Approximate values from a learned model for possibly hypothetical materials (not simulated directly)

ML-r²SCAN run on Au2Pd3InCd2Mn (F-43m) finished: transport spin polarization Pt = 26 %
ML-r2SCAN with HSE06 band edges run on Be4B/ZnO(000-1) Schottky contact (remark: this method failed a lab check) finished: Schottky barrier height for holes = 2.7 eV